# Predictions of a model fitted to DFT for possibly hypothetical materials (not first-principles results)

1. Pd(001) on a zinc blende-type BN(110) substrate: ML-r2SCAN+rVV10 (remark: this method failed a lab check) separation work 1.8 J/m^2
2. Ba₀.₆Ga₀.₄O₁.₂/InGaAs₂ insulator-semiconductor interface: ML-r2SCAN with hybrid band edges (remark: a learned potential made the glass; this method failed a lab check) CBO (barrier for electrons) 2.0 eV
3. monolayer MoSe2 on TiN(100): ML-r2SCAN+rVV10 with HSE06 band edges (remark: this method failed a lab check) electron Schottky barrier 0.2 eV
4. amorphous Al53Ti35Mg12 oxide: ML-r2SCAN+rVV10 (remark: a learned potential made the glass) elastic modulus (E) 138 GPa
5. Cs₂F₈Pb₃ [C2/m, No. 12]: ML-r2SCAN formation energy per atom -2.6 eV per atom
6. CoNi₄Ta [C2/m, No. 12]: ML-r2SCAN formation energy per atom -0.2 eV per atom
7. amorphous Si52Na37P11 oxide: ML-r2SCAN+rVV10 (remark: a learned potential made the glass) material density 2.4 g cm⁻³
8. Pd₃Te₄V [C2/m, No. 12]: ML-r2SCAN bare plasma frequency ω_pl 2.6 eV
9. Pt₄Si₄TeTm [P4mm, No. 99], (101)-oriented surface: ML-r2SCAN specific surface energy 0.9 J/m^2
10. Nb₀.₈₄Ti₀.₀₈W₀.₀₅Si₀.₀₃Ox glass: ML-r2SCAN (remark: a learned potential made the glass) total dielectric constant (electronic + ionic) 22
11. rhombohedral BaGeF₆(112̄0) with a cubic GaP(110) overlayer: ML-r2SCAN+rVV10 (remark: this method failed a lab check) ideal work of separation (W_sep) 0.3 J/m^2
12. Si₀.₄₆₈₇₅Ge₀.₅₃₁₂₅/Si₀.₅Ge₀.₅ interface, (110) orientation, at the in-plane lattice constant of Ge: ML-HSE06 + spin-orbit coupling (remark: this method failed a lab check) hole barrier from Si₀.₄₆₈₇₅Ge₀.₅₃₁₂₅ into Si₀.₅Ge₀.₅ 0.0 eV
13. Na in Ru at 500 K: ML-r2SCAN GB segregation free energy -1.0 eV
14. rhodium containing dissolved hydrogen at 600 kelvin: ML-r2SCAN GB segregation free energy -0.4 eV
15. As₄Ba₅ [Cmce, No. 64], (110)-oriented surface, from the bulk band edges: ML-HSE06 ionisation energy 3.1 eV
16. Mg3Nb2Al18 [Fd-3m], neutral Mg vacancy, Mg-rich: ML-r2SCAN defect formation energy 0.8 eV